Estimated by a model fitted to DFT

Compound & Theory & W_sep [J m-2] \\
\hline
Pbcn FeAl3Si2(110) on Fddd TiSi2(010) & ML-estimated r2SCAN+rVV10 & 2.7 \\